Surrogate-model predictions

monoclinic Hf2Te(001)/tetragonal Ta2B(101) interface by ML-predicted r2SCAN+rVV10 => work per unit area to separate the interface into two free surfaces 2.69 J/m^2
hexagonal Zr5Ge3(10-10)/tetragonal Ca4Sb2O(001) interface by ML-predicted r2SCAN+rVV10 (remark: this method failed a lab check: work of separation) => work per unit area to separate the interface into two free surfaces 1.61 J/m^2
orthorhombic CuSbS2(100)/hexagonal CdSe(11-20) interface by ML-predicted r2SCAN+rVV10 => work per unit area to separate the interface into two free surfaces 0.36 J/m^2
monoclinic Ta2Te3(20-1)/tetragonal Sr4P2O(001) interface by ML-predicted r2SCAN+rVV10 (remark: this method failed a lab check: work of separation) => work per unit area to separate the interface into two free surfaces 0.63 J/m^2
cubic RuSi(110)/orthorhombic Ba2ZnAs2(010) interface by ML-predicted r2SCAN+rVV10 => work per unit area to separate the interface into two free surfaces 1.16 J/m^2
cubic SrS(100)/orthorhombic BaZnOS(010) interface by ML-predicted r2SCAN+rVV10 => work per unit area to separate the interface into two free surfaces 0.34 J/m^2
cubic ScPdSb(100)/cubic CdTe(100) interface by ML-predicted r2SCAN+rVV10 => work per unit area to separate the interface into two free surfaces 1.43 J/m^2
cubic Mo3Ga(100)/orthorhombic CuSe2(010) interface by ML-predicted r2SCAN+rVV10 => work per unit area to separate the interface into two free surfaces 2.95 J/m^2
Pm-3m TbZn(110) on P63/mcm Ta5N6(0001) by ML-predicted r2SCAN+rVV10 => work per unit area to separate the interface into two free surfaces 2.92 J/m^2
cubic Co(111)/tetragonal WSi2(001) interface by ML-predicted r2SCAN+rVV10 => work per unit area to separate the interface into two free surfaces 4.09 J/m^2
cubic LiTl(100)/hexagonal MgB2(10-11) interface by ML-predicted r2SCAN+rVV10 => work per unit area to separate the interface into two free surfaces 1.53 J/m^2
I4/m Hf5Te4(110) on I41/amd In2S3(001) by ML-predicted r2SCAN+rVV10 (remark: this method failed a lab check: work of separation) => work per unit area to separate the interface into two free surfaces 0.95 J/m^2
orthorhombic IrSi(011)/tetragonal Ta4N5(100) interface by ML-predicted r2SCAN+rVV10 => work per unit area to separate the interface into two free surfaces 2.27 J/m^2
cubic Y2C3(100)/monoclinic Al2O3(100) interface by ML-predicted r2SCAN+rVV10 (remark: this method failed a lab check: work of separation) => work per unit area to separate the interface into two free surfaces 1.03 J/m^2
W(111) (Im-3m)/rhombohedral Ba3V2O8(01-12) interface by ML-predicted r2SCAN+rVV10 (remark: this method failed a lab check: work of separation) => work per unit area to separate the interface into two free surfaces 1.25 J/m^2
Im-3m V(100) on P63mc InN(10-10) by ML-predicted r2SCAN+rVV10 (remark: this method failed a lab check: work of separation) => work per unit area to separate the interface into two free surfaces 3.41 J/m^2
rhombohedral NaLuS2(10-14)/orthorhombic MoO3(100) interface by ML-predicted r2SCAN+rVV10 => work per unit area to separate the interface into two free surfaces 0.68 J/m^2
cubic HfRu(111)/InSe(0001) (P-6m2) interface by ML-predicted r2SCAN+rVV10 (remark: this method failed a lab check: work of separation) => work per unit area to separate the interface into two free surfaces 1.84 J/m^2
tetragonal PbF4(001)/trigonal HfS2(0001) interface by ML-predicted r2SCAN+rVV10 => work per unit area to separate the interface into two free surfaces 0.22 J/m^2
hexagonal Ru(10-10)/tetragonal Ta2Si(101) interface by ML-predicted r2SCAN+rVV10 => work per unit area to separate the interface into two free surfaces 5.22 J/m^2
cubic V(111)/cubic Fe(100) interface by ML-predicted r2SCAN+rVV10 => work per unit area to separate the interface into two free surfaces 5.39 J/m^2
tetragonal MoO2(101)/cubic PbF2(111) interface by ML-predicted r2SCAN+rVV10 (remark: this method failed a lab check: work of separation) => work per unit area to separate the interface into two free surfaces 1.48 J/m^2
orthorhombic Bi2Al4O9(001)/tetragonal ThOS(001) interface by ML-predicted r2SCAN+rVV10 => work per unit area to separate the interface into two free surfaces 0.48 J/m^2
orthorhombic AuSn4(001)/orthorhombic RuSb2(110) interface by ML-predicted r2SCAN+rVV10 (remark: this method failed a lab check: work of separation) => work per unit area to separate the interface into two free surfaces 1.2 J/m^2